Ag2GeO3 [#19], antimony-on-germanium substitution (Sb_Ge)
functional: ML-HSE06
remark: further charges may be stable
transition level above valence band (+1/0): 1.2 eV